<!-- CsDyIn3H3S8 ML-estimated coefficient of linear thermal expansion: 10.7 10⁻⁶/K -->
For Ti3Mg3C, the room-temperature ML-estimated CTE is 16.0 10⁻⁶/K.
Parameter used for TiSi0.01Ge1.99 — ML-estimated linear thermal expansion coefficient: 11.6 ppm/K
If I recall correctly, Cs2GaAs2 has an ML-estimated α_L of 21 10⁻⁶/K.